The following values are all machine-learning estimates of the named functional's results, rather than calculations or measurements. Some random noise has been added.

Next is MoO3(100) coated with Ru(0001), with a sheet density of 1.4e15 H atoms per cm² at the boundary (remark: this method failed a lab check: a work of adhesion's change between two substrates), where estimated r2SCAN+rVV10 puts the work of separation after relaxation at 0.4 J m⁻².
Within estimated DFT-r2SCAN, the relaxed interfacial work of separation for an interface holding 1.3e15 atoms/cm² of B between Pt(111) and Ta3N5(110) (remark: not checked against measurements) comes to about 1.78 J m⁻².
In estimated DFT-r2SCAN, the work of separation (relaxed, with the impurity staying on whichever surface gives the lower energy) associated with polar orthorhombic hafnia-structured ZrO2(100) coated with TiN(001), with 13.2 H atoms per square nanometre at the boundary (remark: not checked against measurements) is 0.29 J m⁻².
The value we adopt for the estimated DFT-r2SCAN relaxed adhesion energy (work per area to split the interface, minimized over which surface keeps the impurity) of CuPd(110) deposited over S at a dose of 3.4e14 cm^-2 on YVO4(100) (remark: not checked against measurements) is about 0.0 J m⁻².
We consider the RuAl(110)-on-β-gallia-structured Al2O3(100) interface carrying Al at a coverage of 0.19 ML (remark: this method failed a lab check: a work of adhesion's change between two substrates), for which the estimated r2SCAN+rVV10 separation energy per unit area (after relaxation, impurity kept on the side that minimizes the energy) is about 1.0 J m⁻².
The table lists the estimated r2SCAN+rVV10 relaxed separation energy per unit area for the interface between Ag(111) and N-ended Ta2N(11-21) containing 6.9 atoms/nm² of Cl (remark: this method has passed no lab check, and failed one on pairs that react) as about 0.3 J m⁻².
The estimated r2SCAN+rVV10 value of the relaxed work of separation (cost per unit area of detaching the film, with the impurity on the more favourable face) for the Re(0001)-on-La2SiO5(-101) interface carrying F at a coverage of 0.82 ML (remark: this method failed a lab check: a work of adhesion's change between two substrates) is 1.3 J m⁻².
For the CuPd(110)/LaAlO3(10-14) junction incorporating 11.1 atoms of Cl per square nanometre (remark: not checked against measurements), the estimated DFT-r2SCAN relaxed separation work is 0.6 J m⁻².
The estimated DFT-r2SCAN functional places the work of separation (relaxed, with the impurity staying on whichever surface gives the lower energy) for the V(110)/TeO2(101) boundary decorated with O at a coverage of 0.14 ML (remark: not checked against measurements) at 4.0 J m⁻².
[estimated r2SCAN+rVV10] The relaxed separation energy per unit area for the Pt(001)/TeO2(101) junction incorporating an amount of B equivalent to 1/2 ML (remark: this method failed a lab check: a work of adhesion's change between two substrates) is about 1.53 J m⁻².
Question: For In(101) on LaGaO3(120) with a sheet density of 8.8e14 F atoms per cm² where the two meet (remark: this method failed a lab check: a work of adhesion's change between two substrates), what is the relaxed film-substrate work of separation in estimated r2SCAN+rVV10? Answer: 1.5 J m⁻².
The entry for a layer of Au(111) on a substrate of KCl(001) with an amount of B equivalent to 0.25 ML sandwiched between them (remark: this method failed a lab check: a work of adhesion's change between two substrates) records the estimated r2SCAN+rVV10 relaxed interfacial work of separation as about 0.2 J m⁻².
